crystal  space group  system  functional  remark  result
Ni₁₆GeP₅  P1̄, #2  -  ML-HSE06  -  predicted E_g 0.0 eV
AlHSiO₄  P2/m, #10  -  ML-r²SCAN  -  ε_s 9
ordered Hg₀.₂₅Cd₀.₇₅S  P4̄3m, #215  Cdᵢ migration, ion charge: 2, path: the easiest  ML-r²SCAN+rVV10 on a learned potential's paths  -  migration barrier E_m 0.5 eV
cubic CoSi₂ (111) grown on columbite CaNb₂O₆ (010)  -  -  ML-r²SCAN+rVV10  this method failed a lab check  work of separation W_sep 1.2 J/m²
Fe (110) bonded to Nb-terminated aluminium diboride-structured NbB₂ (0001)  -  -  ML-r²SCAN+rVV10  this method failed a lab check  work of separation W_sep 5.2 J/m²
Ba₂₀OTe₁₉  P1̄, #2  -  ML-HSE06  -  clamped-ion dielectric permittivity ε(∞) 5.3
ZrRhIn₂(112̄2) surface  P3̄1m, #162  -  ML-r²SCAN  -  electron work function 4.1 eV
CaZnS₂  Pmn2₁, #31  Zn self-interstitial (Znᵢ), at the chemical potential limit most favorable to the defect  ML-r²SCAN+rVV10 with HSE06 band edges  further charges may be stable  formation energy (E_F = E_g/2) 1.3 eV